ML-r2SCAN with HSE06's shift gives glassy (Al₂O₃)₀.₆₉₅(HfO₂)₀.₂₀₃(GeO₂)₀.₁₀₂ (remark: a learned potential made the glass; this method failed a lab check) a n at 633 nm of 1.75.

ML-r2SCAN with HSE06's shift gives glassy (HfO₂)₀.₈₈₆(Ta₂O₅)₀.₀₈₁(ZrO₂)₀.₀₃₂ (remark: a learned potential made the glass; this method failed a lab check) a n at 633 nm of 2.11.

ML-r2SCAN with HSE06's shift gives amorphous Ni92Al8 oxynitride with 52% N (remark: a learned potential made the glass; this method failed a lab check) a n at 633 nm of 2.23.

ML-r2SCAN with HSE06's shift gives glassy (HfO₂)₀.₇₈₈(Y₂O₃)₀.₁₂₇(La₂O₃)₀.₀₈₅ (remark: a learned potential made the glass; this method failed a lab check) a n at 633 nm of 2.06.

ML-r2SCAN with HSE06's shift predicts that glassy (In₂O₃)₀.₃₅₁(PbO)₀.₄₀₅(ZrO₂)₀.₂₄₃ (remark: a learned potential made the glass; this method failed a lab check) has a n at 633 nm of 2.20.

ML-r2SCAN with HSE06's shift predicts that amorphous Nb73H27 at 1.797 g/cm³ (remark: a learned potential made the glass; this method failed a lab check) has a n at 633 nm of 2.47.

ML-r2SCAN with HSE06's shift predicts that glassy (SnO₂)₀.₈₀₂(In₂O₃)₀.₁₆₈(Al₂O₃)₀.₀₃ (remark: a learned potential made the glass; this method failed a lab check) has a n at 633 nm of 2.08.

ML-r2SCAN with HSE06's shift predicts that amorphous In69Ga19Sn12 oxide (remark: a learned potential made the glass; this method failed a lab check) has a n at 633 nm of 2.09.

ML-r2SCAN with HSE06's shift predicts that glassy (Y₂O₃)₀.₄₆₃(Ga₂O₃)₀.₁₉(ZrO₂)₀.₃₄₇ (remark: a learned potential made the glass; this method failed a lab check) has a n at 633 nm of 2.01.

ML-r2SCAN with HSE06's shift predicts that glassy (Al₂O₃)₀.₈₄(Y₂O₃)₀.₁₆ (remark: a learned potential made the glass; this method failed a lab check) has a n at 633 nm of 1.73.

ML-r2SCAN with HSE06's shift predicts that glassy In$_{2}$O$_{3}$-SiO$_{2}$-Ga$_{2}$O$_{3}$-WO$_{3}$ (molar ratio 52:33.6:8:6.4) (remark: a learned potential made the glass; this method failed a lab check) has a n at 633 nm of 1.94.

ML-r2SCAN with HSE06's shift predicts that amorphous In47La29Hf16Sn8 oxide (remark: a learned potential made the glass; this method failed a lab check) has a n at 633 nm of 2.07.

ML-r2SCAN with HSE06's shift gives glassy (Y₂O₃)₀.₄₆(HfO₂)₀.₂₉₂(ZrO₂)₀.₂₄₈ (remark: a learned potential made the glass; this method failed a lab check) a n at 633 nm of 2.04.

ML-r2SCAN with HSE06's shift predicts that glassy (SiO₂)₀.₆₈(HfO₂)₀.₃₂ (remark: a learned potential made the glass; this method failed a lab check) has a n at 633 nm of 1.64.

ML-r2SCAN with HSE06's shift gives glassy SnO$_{2}$-SiO$_{2}$-Al$_{2}$O$_{3}$-ZnO (molar ratio 43.3:35.6:11.1:10) (remark: a learned potential made the glass; this method failed a lab check) a n at 633 nm of 1.78.

ML-r2SCAN with HSE06's shift gives glassy Hf₀.₅₄Zr₀.₃₁Si₀.₁₅O₁.₅₀₅N₀.₃₃ (remark: a learned potential made the glass; this method failed a lab check) a n at 633 nm of 2.18.

ML-r2SCAN with HSE06's shift gives glassy B₀.₉₄Y₀.₀₆O₀.₉₁₃N₀.₃₉₁ (remark: a learned potential made the glass; this method failed a lab check) a n at 633 nm of 1.65.

ML-r2SCAN with HSE06's shift predicts that amorphous Ga83Zn17 oxide (remark: a learned potential made the glass; this method failed a lab check) has a n at 633 nm of 1.90.

ML-r2SCAN with HSE06's shift gives glassy (PbO)₀.₉₁₃(Bi₂O₃)₀.₀₈₇ (remark: a learned potential made the glass; this method failed a lab check) a n at 633 nm of 2.38.

ML-r2SCAN with HSE06's shift gives glassy (SnO₂)₀.₅₂₁(Al₂O₃)₀.₁₈₃(ZnO)₀.₂₉₆ (remark: a learned potential made the glass; this method failed a lab check) a n at 633 nm of 1.94.

ML-r2SCAN with HSE06's shift gives glassy (SnO₂)₀.₅₅(TiO₂)₀.₄₅ (remark: a learned potential made the glass; this method failed a lab check) a n at 633 nm of 2.18.

ML-r2SCAN with HSE06's shift gives glassy (ZrO₂)₀.₄₃(HfO₂)₀.₄₀₇(Al₂O₃)₀.₁₆₃ (remark: a learned potential made the glass; this method failed a lab check) a n at 633 nm of 2.04.

ML-r2SCAN with HSE06's shift predicts that amorphous Si49B38Ti13 oxynitride with 43% N (remark: a learned potential made the glass; this method failed a lab check) has a n at 633 nm of 1.82.

ML-r2SCAN with HSE06's shift predicts that glassy Si₀.₇₆Al₀.₁₈Ca₀.₀₆O₀.₃₅₁N₀.₉₉₉ (remark: a learned potential made the glass; this method failed a lab check) has a n at 633 nm of 1.92.